Surrogate-model predictions

monoclinic HfO2 (P21/c), extra O atom between lattice sites in the first coordination shell of substitutional B on the Hf site | ML-predicted HSE06 | binding energy at E_F = the host's own trapped hole's level: 0.8 eV